Surrogate-model predictions for possibly hypothetical materials

RaReO4 (Pmn21) by ML-HSE06 → electronic contribution to the dielectric constant 4.03
SiO2-La2O3-TiO2 glass (molar ratio 67.1:22:11) by an ML model of a learned potential → ρ 3.97 g/cc
HfPt3 on Ge(111) by ML-r²SCAN with HSE06 band edges (remark: this method failed a lab check) → Ec − EF at the interface 0.66 eV
ordered InAs0.5P0.5 (P-4m2), Sn_{In} defect by ML-HSE06 (remark: further charges may be stable) → ε(0/+) − Ev 0.88 eV
TeO2-ZrO2-Al2O3 glass (molar ratio 51:44.8:4.2) by ML-r²SCAN+rVV10 (remark: a learned potential made the glass) → ρ 5.18 g/cc
TiO2/SrO/MgO-doped SiO2 glass (7 mol% TiO2, 6 mol% SrO and 4 mol% MgO) by ML-r2SCAN (remark: a learned potential made the glass) → E_form -2.96 eV per atom
Ba15MnO4F24 (Cm), (010) surface by ML-r2SCAN → surface energy σ 0.44 J/m^2
GaAg5 (P6/mmm), (10-11) face by ML-r2SCAN → surface energy σ 0.89 J/m^2
B4S3N2 (P21/m) by ML-r2SCAN → electronic dielectric permittivity εel (r2SCAN meta-GGA) 4.58
BeCN2 (Pmma) by ML-r2SCAN (remark: without LO-TO splitting) → highest optical phonon frequency at Γ 1988 1/cm
SiC2N4(111) on top of SnTe(100) by ML-r²SCAN+rVV10 with HSE06 band edges → valence band step from SnTe to SiC2N4 -2.81 eV
R-3c LaAlO3(11-20) on Pm-3m Sr3BiN(110) by ML-r²SCAN+rVV10 with HSE06 band edges → valence band step from Sr3BiN to LaAlO3 -4.86 eV
a-SiO2/a-HfO2 interface with Ti–Ce oxide interlayer (cation ratio 75:25) by ML-r2SCAN (remark: a learned potential made the glass; this method failed a lab check; the HfO2 is largely crystalline) → ΔVt -0.299 V
In2Ge2O7(010)/TiO2(101) [P42/mnm] interface by ML-r²SCAN+rVV10 (remark: this method failed a lab check) → work of separation 1.28 J/m^2
Zr2P (I4/mcm), paired P-on-Zr and Zr-on-P antisites, charge: 0 by ML-r2SCAN → formation energy of a close antisite pair 5.19 eV
Fe2W3O12 (R-3) by ML-r²SCAN+U+rVV10 → estimated band-gap energy 3.05 eV
ordered Sb2Se2.25S0.75 (P-1), H_{i} defect by an ML model of the study of a defect (r²SCAN+rVV10, against HSE06's band edges) (remark: further charges may be stable) → E_f(defect) at EF = (EV + EC)/2 for the most favorable chemical potentials 0.92 eV
Ca2GeS4 (Ama2) by ML-r2SCAN → isotropic average of the lattice thermal conductivity tensor at 300 K without isotopic disorder (phonon Boltzmann equation, r2SCAN meta-GGA) 0.91 W/(m K)
Li3TaO4 (P2/c) by ML-HSE06 → estimated band-gap energy 6.26 eV
Si0.66Mg0.25Ti0.09O1.05N0.47 glass by ML-r2SCAN (remark: a learned potential made the glass) → estimated band gap Eg including band-tail states 2.23 eV
Al2O3-Ta2O5-SiO2-TiO2 glass (molar ratio 22.9:20:30:27.1) by an ML model of a learned potential → ρ 4.25 g/cc
Pb contact to ZnO(10-10) by ML-r²SCAN with HSE06 band edges (remark: this method failed a lab check) → Ec − EF at the interface -0.01 eV
WMgSnO5 (P-1), (100) face by ML-r²SCAN+U → surface energy σ 0.30 J/m^2
Rb2KHO (P4/mmm) by ML-r²SCAN+rVV10 → formation energy -0.79 eV per atom
interface of PbSnO3 with KTa0.5Nb0.5O3, strained to LaInO3 (001) by an ML model of a dielectric-dependent hybrid + spin-orbit coupling (remark: this method failed a lab check) → conduction band step from PbSnO3 to KTa0.5Nb0.5O3 -0.26 eV
Si0.94Al0.06O1.27N0.47 glass by an ML model of a learned potential → ρ 2.52 g/cc
interface of In0.125Ga0.875P with In0.5Ga0.5As0.375P0.625, strained to Si (001) by ML-HSE06 + spin-orbit coupling (remark: this method failed a lab check) → valence band step from In0.5Ga0.5As0.375P0.625 to In0.125Ga0.875P -0.39 eV
Pt3Ge(101)/TiSi2(010) [Cmcm] interface by ML-r²SCAN+rVV10 (remark: this method failed a lab check) → work of separation 3.86 J/m^2
Zr2Rh contact to ZnO(10-10) by ML-r2SCAN → interfacial energy γ -4.07 J/m^2
Ga2Fe7 (C2/m), (001) surface by ML-PBEsol → vacuum work function 4.44 eV
Zr5Ni2Sb (I4/mcm) by ML-r2SCAN → shear modulus μ 38.5 GPa
GeN2Br2 (C2/m) by ML-r²SCAN+rVV10 → isotropic average of the lattice thermal conductivity tensor at 300 K without isotopic disorder (phonon Boltzmann equation, r2SCAN meta-GGA) 1.80 W/(m K)